Surrogate-model predictions for materials that may not exist (not first-principles results).

Calculations on ScBO3 (10-11) (R-3c) contacted by Cr2AlC (10-10) (P63/mmc) with ML-r2SCAN+rVV10 with HSE06 band edges (remark: this method failed a lab check) yield a Schottky barrier to the conduction band of 1.87 eV.